Estimates for ideal, clean interfaces

ScSe(100) on ThOS(001)
functional: ML-estimated r2SCAN+rVV10
remark: this method failed a lab check: work of separation
work of separation (WoS): 1.5 J/m2

Al3Sc(111) deposited on Ni2B(112)
functional: ML-estimated r2SCAN+rVV10
remark: this method has passed no lab check, and failed one on pairs that react
interfacial cleavage energy: 3.9 J/m2

Y3Ge5(010) on Zr2InN(0001)
functional: ML-estimated r2SCAN+rVV10
work of separation (WoS): 3 J/m2

Rb2P3(111) on Ag3AsS3(11-20)
functional: ML-estimated r2SCAN+rVV10
work of separation (WoS): 0.8 J/m2

hexagonal C(0001) on cubic HfO2(111)
functional: ML-estimated r2SCAN+rVV10
remark: this method failed a lab check: work of separation
work of separation (WoS): 0.4 J/m2

I4/mcm W5Si3(100) on P213 PdGa(100)
functional: ML-estimated r2SCAN+rVV10
work of separation (WoS): 2.8 J/m2

tetragonal YSi2(103) on YPt2(100)
functional: ML-estimated r2SCAN+rVV10
work of separation (WoS): 2.9 J/m2

tetragonal MoO2(101) on TlAgTe(101)
functional: ML-estimated r2SCAN+rVV10
remark: this method failed a lab check: work of separation
work of separation (WoS): 1 J/m2